{"formula": "Ni₄OF₆", "sg": "P4/mbm, no. 127", "case": "(310) facet, from the bulk band edges", "xc": "ML-HSE06", "ionization energy [eV]": 7.9}
{"formula": "Zn₂O₅Te", "sg": "C2/m, no. 12", "case": "(110) facet, from the bulk band edges", "xc": "ML-r2SCAN", "ionization energy [eV]": 7.4}
{"formula": "AlSiTe₂H₅", "sg": "Amm2, no. 38", "case": "(011) facet, from the bulk band edges", "xc": "ML-HSE06", "ionization energy [eV]": 5.7}
{"formula": "AuBiCl₄", "sg": "P4₁22, no. 91", "case": "(100) facet, from the bulk band edges", "xc": "ML-r2SCAN+rVV10", "ionization energy [eV]": 6.8}
{"formula": "Zr₃Cd₂O₈", "sg": "C2/m, no. 12", "case": "(11-2) facet, from the bulk band edges", "xc": "ML-r2SCAN", "ionization energy [eV]": 7.0}
{"formula": "NaCsGeO₃", "sg": "P-1, no. 2", "case": "(001) facet, from the bulk band edges", "xc": "ML-HSE06", "ionization energy [eV]": 5.4}
{"formula": "HfTiSe2S2", "sg": "P31c", "case": "(10-10) surface, from the bulk band edges", "xc": "ML-r2SCAN", "ionization energy [eV]": 5.8}
{"formula": "C₉H₁₀BF₄NO₂", "sg": "P-1, no. 2", "case": "(01-1) facet, from the bulk band edges", "xc": "ML-r2SCAN", "ionization energy [eV]": 6.2}